Predictions of a model fitted to DFT for real and hypothetical materials:

Task: estimate the ML-r2SCAN meta-GGA result for SrSbO2I in Cmcm.
Answer: energy of cohesion 4.31 eV/atom

Q: What does ML-r2SCAN meta-GGA give for V6CrPt in Cmmm?
A: The energy of cohesion is 4.85 eV/atom.

Task: estimate the ML-r2SCAN+rVV10 result for Sr2InGaTe5 in Cmc21.
Answer: energy of cohesion 3.55 eV/atom

Task: estimate the ML-r2SCAN+rVV10 result for KV$_{2}$S$_{3}$ in P2$_{1}$/m, No. 11.
Answer: energy of cohesion 4.65 eV/atom

Q: What does ML-r2SCAN meta-GGA give for TiPdTe in Pmmn?
A: The energy of cohesion is 4.38 eV/atom.

Task: estimate the ML-r2SCAN meta-GGA result for MoPd$_{2}$Cu$_{2}$ in P$\bar{3}$m1, No. 164.
Answer: energy of cohesion 4.30 eV/atom

Q: What does ML-r2SCAN meta-GGA give for SrIrO$_{3}$ in Pnma, No. 62?
A: The energy of cohesion is 5.28 eV/atom.

Q: What does ML-r2SCAN meta-GGA give for Cs8Mo4Pt4CN3 in P4/mmm?
A: The energy of cohesion is 4.00 eV/atom.